Machine-learning estimates, not calculations

| Formula | Functional | Remark | Work of separation [J/m²] |
|---|---|---|---|
| Zr3Te(110) [I-4]/SiGe(110) [F-43m] | estimated r2SCAN+rVV10 | this method failed a lab check: work of separation | 4.04 |
| zirconium disilicide (010) [Cmcm]/SrMg(100) [Pm-3m] | estimated r2SCAN+rVV10 | - | 2.45 |
| cesium hexachloroplumbate(IV) (110) [Fm-3m]/copper germanium sulfide (010) [Cc] | estimated r2SCAN+rVV10 | - | 0.41 |
| NbIr3(100) [Pm-3m]/titanium monoboride (210) [Pnma] | estimated r2SCAN+rVV10 | - | 5.2 |
| cesium sulfide (001) [Pnma]/calcium stannate (10-14) [R-3] | estimated r2SCAN+rVV10 | - | 0.79 |
| polonium(100) [Pm-3m]/strontium oxide (100) [Fm-3m] | estimated r2SCAN+rVV10 | this method failed a lab check: work of separation | 0.55 |
| cadmium sulfide (110) [F-43m]/AlGaAs2(112) [P-4m2] [zincblende (110)] | estimated r2SCAN+rVV10 | - | 1.57 |
| NbAu2(10-10) [P6/mmm]/Cu3Sn(001) [Pmmn] | estimated r2SCAN+rVV10 | - | 3.32 |
| P-3m1 SnSe2(0001) on C2/m Lu2Si2O7(010) | estimated r2SCAN+rVV10 | - | 0.47 |
| tantalum ditelluride (20-1) [C2/m]/titanium ditelluride (0001) [P-3m1] | estimated r2SCAN+rVV10 | - | 0.36 |
| Ta3B2(111) [P4/mbm]/terbium(10-11) [P63/mmc] | estimated r2SCAN+rVV10 | - | 3.72 |
| iridium(100) [Fm-3m]/barium nickelate (10-10) [P63/mmc] | estimated r2SCAN+rVV10 | this method failed a lab check: work of separation | 0.67 |